Properties predicted by machine learning for real and hypothetical materials (not calculations):

AuAlTe$_2$ (Ibam), Pm at the Au position (Pm$_{\mathrm{Au}}$), in the growth that favours it most
functional: ML-r2SCAN+rVV10 with HSE06 band edges
remark: further charges may be stable
defect formation energy E^f for a mid-gap Fermi level: 2.29 eV

CdAlSbS (R3m), Hg at the Al position (Hg$_{\mathrm{Al}}$)
functional: an ML model of the study of a defect (r2SCAN+rVV10, against HSE06's band edges)
remark: further charges may be stable
energy of formation of the defect with the Fermi energy at the gap centre, in the growth limit that favours it: 1.27 eV

Ca$_2$GeSiP$_4$ (I$\bar{4}$), vacancy on the Ca sublattice (V$_{\mathrm{Ca}}$), in the growth that favours it most
functional: ML-r2SCAN with HSE06 band edges
remark: further charges may be stable
defect formation energy E^f for a mid-gap Fermi level: 1.00 eV

gallium tantalate (GaTaO$_4$) (C2/m), F at the O position (F$_{\mathrm{O}}$), in the growth that favours it most
functional: ML-r2SCAN with HSE06 band edges
remark: further charges may be stable
defect formation energy E^f for a mid-gap Fermi level: -0.48 eV

AgIn3As2S2 (P-4m2), interstitial H
functional: an ML model of the study of a defect (r2SCAN+rVV10, against HSE06's band edges)
remark: further charges may be stable
energy of formation of the defect with the Fermi energy at the gap centre, in the growth limit that favours it: 0.94 eV

palladium sulfide (PdS) (P4$_2$/m), vacancy on the Pd sublattice (V$_{\mathrm{Pd}}$), in the growth that favours it most
functional: ML-r2SCAN with HSE06 band edges
remark: further charges may be stable
defect formation energy E^f for a mid-gap Fermi level: 1.91 eV

KCdPO$_4$ (Cmcm), N at the P position (N$_{\mathrm{P}}$), in the growth that favours it most
functional: ML-r2SCAN with HSE06 band edges
remark: further charges may be stable
defect formation energy E^f for a mid-gap Fermi level: 5.78 eV

MgZnSi$_2$As$_4$ (I$\bar{4}$), Li at the Zn position (Li$_{\mathrm{Zn}}$)
functional: an ML model of the study of a defect (r2SCAN, against HSE06's band edges, with one trapped carrier's self-interaction removed)
remark: further charges may be stable
energy of formation of the defect with the Fermi energy at the gap centre, in the growth limit that favours it: 0.18 eV